Ba3La3As8Pd8 (R-3m) by ML-r2SCAN -> reflectance at 650 nm 38.9 %
amorphous zinc indium zirconium oxide (Zn0.68In0.21Zr0.11O1.215) by ML-r2SCAN+rVV10 (remark: a learned potential made the glass) -> average distance between bonded atoms 2.047 angstrom